{"compound": "F-43m SiC(110)/R-3m KPrO2(10-14) heterointerface", "method": "ML-r2SCAN+rVV10 with HSE06 band edges", "remark": "4f levels left out", "ΔE_v (SiC relative to KPrO2) [eV]": 1.15}
{"compound": "Fm-3m MgO(100)/I41/a CaMoO4(112) heterointerface", "method": "ML-r2SCAN+rVV10 with HSE06 band edges", "ΔE_v (MgO relative to CaMoO4) [eV]": 1.63}